ML-r2SCAN gives the Ti$_3$Ga/Ga$_2$AsSb(001) interface a specific interfacial energy of 0.29 J m⁻². ML-r2SCAN predicts that the TiSb/CdS(0001) interface has a specific interfacial energy of -0.26 J m⁻². ML-r2SCAN gives the Nb$_5$Te$_4$/6H-SiC(0001) interface a specific interfacial energy of 1.77 J m⁻². ML-r2SCAN predicts that the TiRe/Si(111) interface, with segregated Be has a specific interfacial energy of 0.24 J m⁻². ML-r2SCAN predicts that the Mg/H-terminated diamond(111) interface has a specific interfacial energy of -0.27 J m⁻². ML-r2SCAN gives the AuCu$_3$/AlGaAs$_2$(001) interface a specific interfacial energy of 0.92 J m⁻². ML-r2SCAN predicts that the Gd$_3$Si$_5$/AlP(110) interface has a specific interfacial energy of 0.24 J m⁻². ML-r2SCAN gives the IrGe/β-Ga$_2$O$_3$(100) interface a specific interfacial energy of 1.68 J m⁻². ML-r2SCAN predicts that Rh2P on InAlAs2(110) has a specific interfacial energy of 0.86 J m⁻². ML-r2SCAN gives NiAl on AlN(10-10) a specific interfacial energy of 2.25 J m⁻². ML-r2SCAN gives the Lu/Si(001) interface, with segregated C a specific interfacial energy of -1.38 J m⁻². ML-r2SCAN gives the LuSi/diamond(110) interface a specific interfacial energy of 3.79 J m⁻².